Task: estimate the ML-r2SCAN meta-GGA result for Na7O2(PO4) (space group Pmma).
Answer: ε∞ 2.43

Q: What does ML-r2SCAN meta-GGA give for the (223) surface plane of monoclinic Nd3MoCr2B12 (space group C2/m)?
A: The γ_surf is 2.35 J m⁻².